# Estimates from a network trained on simulations for known or invented materials (not simulated directly)

## TiV$_8$Fe$_8$Co$_7$ [R32, rhombohedral]
ML-DFT-r2SCAN results
estimated band gap E$_g$: 0.00 eV

## Mg6Sc7Zn6Ag4 [Im-3m]
ML-DFT-r2SCAN results
estimated band gap E$_g$: 0.00 eV

## Ca2Zn4SnSi3 [P4mm]
ML-DFT-r2SCAN results
estimated band gap E$_g$: 0.00 eV

## SrLaGa [Cmcm, orthorhombic]
ML-DFT-r2SCAN results
estimated band gap E$_g$: 0.00 eV

## PdTeI [P4$_2$/mmc, tetragonal]
ML-r2SCAN+rVV10 results
estimated band gap E$_g$: 0.00 eV

## Ba$_2$SnSbAs [P2$_1$/m, monoclinic]
ML-r2SCAN+rVV10 results
estimated band gap E$_g$: 0.03 eV

## Cs$_2$Np$_6$VCl$_{18}$ [R$\bar{3}$, rhombohedral]
ML-r2SCAN+U results
estimated band gap E$_g$: 0.82 eV

## Ta$_6$Ti$_6$In$_3$Ir$_2$ [Amm2, orthorhombic]
ML-DFT-r2SCAN results
estimated band gap E$_g$: 0.00 eV

## V$_2$CrNi$_6$ [C2/m, monoclinic]
ML-DFT-r2SCAN results
estimated band gap E$_g$: 0.00 eV

## CaSn$_2$O$_2$N$_2$ [R$\bar{3}$m, rhombohedral]
ML-rev-vdW-DF2 results
estimated band gap E$_g$: 1.39 eV

## CaSn$_2$Sb$_2$O$_8$ [Cmce, orthorhombic]
ML-r2SCAN+U results
estimated band gap E$_g$: 2.18 eV

## Zr2Co2Ga3Al7 [Pma2]
ML-DFT-r2SCAN results
estimated band gap E$_g$: 0.00 eV

## Lu$_2$Te$_2$Pd$_2$O$_{11}$ [P2$_1$, monoclinic]
ML-DFT-r2SCAN results
estimated band gap E$_g$: 1.19 eV

## CsBiZr$_2$S$_6$ [Pnma, orthorhombic]
ML-r2SCAN+rVV10 results
estimated band gap E$_g$: 1.77 eV

## NiLi$_2$Te$_3$Se$_3$ [P31m, trigonal]
ML-r2SCAN+rVV10 results
estimated band gap E$_g$: 0.00 eV

## Al3Fe5O16 [Cm]
ML-r2SCAN+U results
estimated band gap E$_g$: 0.28 eV